Properties predicted by machine learning (not simulated directly).

At the ML-r2SCAN+U level, the (1 1 1̄) face of WPO₄F in C2/c (from the bulk band edges) shows an ionization potential (IP) of 8.22 eV.
At the ML-HSE06 level, the (1 0 0) face of BiYO₄ in I4₁md (from the bulk band edges) shows an ionization potential (IP) of 7.91 eV.
At the ML-HSE06 level, the (01-12) surface of AlLaN2 in R-3m (from the bulk band edges) shows an ionization potential (IP) of 3.23 eV.
At the ML-r2SCAN level, the (101̄1) face of OsCoSrO₆ in P312 (from the bulk band edges) shows an ionization potential (IP) of 5.84 eV.
According to ML-HSE06, the (1 2 0) face of Al₄BaSe₇ in Pmn2₁ (from the bulk band edges) has an ionization potential (IP) of 6.51 eV.
At the ML-HSE06 level, the (100) surface of ZnAl2SiN4 in P21 (from the bulk band edges) shows an ionization potential (IP) of 6.85 eV.
According to ML-HSE06, the (101̄1) face of CdRb₄Cl₆ in R3̄c (from the bulk band edges) has an ionization potential (IP) of 7.05 eV.
According to ML-r2SCAN+rVV10, the (0 1 0) face of K₂H₁₃N₄₀O₈F₁₃ in P2₁ (from the bulk band edges) has an ionization potential (IP) of 7.00 eV.